Learned estimates of DFT results for possibly hypothetical materials (not calculations)

Pt11In6 in P4/mmm by ML-PBEsol → estimated energy band gap 0.00 eV
t-lanthanum niobate, W-on-Nb substitution by ML-r²SCAN with HSE06 band edges (remark: further charges may be stable) → (0/1−) defect level above the top of the valence band 5.40 eV
Na9Hf2Sc9Pa2Pt3O32 in P4/mmm by ML-r²SCAN+rVV10 → total (electronic + ionic) dielectric constant 18.4
niobium in P63/mmc, dilute Cr dopant by ML-r²SCAN → heat of solution ΔH_sol from the pure element 0.52 eV
Pa3Ge in Pm-3m, (211) surface by ML-r²SCAN → surface energy γ 1.61 J/m²
2L-YBeS by ML-r²SCAN+rVV10 (remark: this method failed a lab check) → work of separation 0.393 J/m²
MgCd11Zn4S16 in I-42m, (110) slab, from the bulk band edges by ML-HSE06 → ionization potential 6.73 eV
Ho3Cu3AlSi2 in P-62m by ML-r²SCAN → formation enthalpy -0.62 eV per atom